Throughout this document, values are a machine-learned model's estimates of what the named functional would produce, not calculations or measurements. Some random noise has been added.

ML-predicted r2SCAN+rVV10 puts the relaxed work of separation (impurity left on the energetically preferred surface) for an overlayer of NiAl(110) on NbN(001) (rock salt structure) with a sheet density of 8.6e14 C atoms per cm² at the buried interface (remark: this method has passed no lab check, and failed one on pairs that react) at 2.6 J/m².
Based on ML-predicted r2SCAN, the interfacial work of separation for an overlayer of In(101) on rock salt-type LiF(110) with Mn at a coverage of 0.93 ML at the buried interface (remark: not checked against measurements) is estimated at 0.5 J/m².
Method: ML-predicted r2SCAN; property: impurity-modified work of separation; structure: the Pd(001)/C-ended WC(0001) (tungsten carbide structure) interface with B at a dose of 9.1e14 cm^-2 (remark: not checked against measurements); value: about 2.35 J/m².
Q: What is the ML-predicted r2SCAN+rVV10 relaxed separation energy per unit area for Y(0001) bonded to Ta-ended CuAl2-type Ta2B(001) with H at a coverage of 0.92 ML in between (remark: this method has passed no lab check, and failed one on pairs that react)? A: 2.6 J/m2.
Here the interfacial work of separation for a layer of Mg(0001) on a substrate of fluorite-type CaF2(111) with 2.6e14 Cl atoms per square centimetre sandwiched between them (remark: this method failed a lab check: a work of adhesion's change between two substrates) is given by ML-predicted r2SCAN+rVV10 as 0.2 J/m².
The predicted relaxed work of separation for CuZn(110) deposited over 2/3 ML of H on Ni2Si(210) (Co2Si structure) (remark: this method has passed no lab check, and failed one on pairs that react), using ML-predicted r2SCAN+rVV10, is 1.8 J/m².
In the ML-predicted r2SCAN description of an overlayer of K(110) on LaAlO3(11-20) (rhombohedral perovskite structure) with O impurities at 8.2e14 cm⁻² at the buried interface (remark: not checked against measurements), the relaxed interfacial work of separation is about 0.7 J/m2.
ML-predicted r2SCAN+rVV10 relaxed interfacial work of separation for the In(101)/ZrC(001) (rock salt structure) interface with 7.2e14 atoms/cm² of S (remark: this method has passed no lab check, and failed one on pairs that react): about 0.3 J/m2.
Based on ML-predicted r2SCAN+rVV10, the work of adhesion (energy per area to part the interface into relaxed surfaces, leaving the impurity where the energy is lower) for Ta-ended tungsten carbide-type TaN(0001) covered first with a sheet density of 1.0e15 S atoms per cm² and then with In(101) (remark: this method has passed no lab check, and failed one on pairs that react) is estimated at 0.28 J/m².
This section concerns Ag(111) deposited over 9.3e14 atoms/cm² of B on PtCoO2(01-12) (delafossite structure) (remark: this method has passed no lab check, and failed one on pairs that react), whose relaxed separation work in ML-predicted r2SCAN+rVV10 is 1.8 J/m².
Our ML-predicted r2SCAN+rVV10 estimate of the work of separation (relaxed separated slabs minus the joined interface, per unit area, with the impurity on its preferred side) for B-ended TiB2(0001) (aluminium diboride structure) covered first with S at 10.8 atoms per nm² and then with Ag(111) (remark: this method has passed no lab check, and failed one on pairs that react) is about 0.8 J/m².
In this work, the relaxed work of adhesion for an overlayer of Ag(111) on MoB(112) (α-MoB structure) with 10.4 atoms of C per square nanometre at the buried interface (remark: this method has passed no lab check, and failed one on pairs that react) at the ML-predicted r2SCAN+rVV10 level is 1.3 J/m².
Q: What is the ML-predicted r2SCAN+rVV10 work of separation for Ag(111) on anti-rutile-type Ti2N(101) with O at a dose of 4.4e14 cm^-2 trapped beneath the film (remark: this method has passed no lab check, and failed one on pairs that react)? A: about 1.4 J/m2.
The value we adopt for the ML-predicted r2SCAN work of separation (relaxed, with the impurity staying on whichever surface gives the lower energy) of a layer of Cu(111) on a substrate of BaO-ended BaZrO3(001) (cubic perovskite structure) with 13.3 C atoms per square nanometre sandwiched between them (remark: not checked against measurements) is about 0.9 J/m2.
As for the Tl(0001)/B-ended aluminium diboride-type TaB2(0001) junction incorporating 8.1e14 S atoms per square centimetre (remark: not checked against measurements), the film-substrate work of separation (including relaxation, with the impurity remaining on the surface where it is more stable) with ML-predicted r2SCAN comes out at about 0.3 J/m².
